Predictions of a model fitted to DFT for real and hypothetical materials (not first-principles results)

Task: estimate the ML-r²SCAN+U result for MnMg3Rb4F12 (Im-3m, #229).
Answer: hole mass 18.4 m_e

Task: estimate the ML-DFT (r2SCAN) result for TiMg2Pu3La3S13 (P2_1, #4).
Answer: hole mass 10.1 m_e

Task: estimate the ML-DFT (r2SCAN) result for TlAcSe2O8 (C2/m, #12).
Answer: hole mass 4.3 m_e

Task: estimate the ML-DFT (r2SCAN) result for Rb8Sm4Pu3MoO24 (P42/mmc).
Answer: hole mass 4.8 m_e

Task: estimate the ML-r²SCAN+rVV10 result for Sn23H14I2O (P-1, #2).
Answer: hole mass 0.74 m_e

Q: What does ML-r²SCAN+rVV10 give for InV3Ba8S16 (Pbcn, #60)?
A: The hole mass is 8.2 m_e.

Q: What does ML-r²SCAN+rVV10 give for GaAuI3Br (P2/m, #10)?
A: The hole mass is 1.27 m_e.

Q: What does ML-DFT (r2SCAN) give for K2CN2 (C2/m)?
A: The hole mass is 3.5 m_e.

Task: estimate the ML-DFT (r2SCAN) result for cesium heptafluorotungstate(VI) (CsWF7) (Pa-3, #205).
Answer: hole mass 34 m_e

Task: estimate the ML model of a calculation of effective masses (r²SCAN on HSE06's structure, without spin-orbit coupling) result for OsK2RbO4 (I-4m2, #119).
Answer: mean hole mass 22.8 mₑ

Q: What does ML-DFT (r2SCAN) give for Li8Rb9K4Cs3P8O32 (P2_1, #4)?
A: The hole mass is 24.3 m_e.

Q: What does ML-r²SCAN+U+rVV10 give for PbMnInCl5 (C2/c)?
A: The hole mass is 2.67 m_e.

Q: What does ML-r²SCAN+U give for ScGaSiO5 (Cc)?
A: The hole mass is 4.1 m_e.

Task: estimate the ML-DFT (r2SCAN) result for Er(ClO3)3 (P21/c).
Answer: hole mass 10.7 m_e

Q: What does ML-r²SCAN+rVV10 give for Al2CaBa2P4 (C2/m, #12)?
A: The hole mass is 0.72 m_e.

Task: estimate the ML-DFT (r2SCAN) result for Ca2ZrC4O9 (C2/c).
Answer: hole mass 5.0 m_e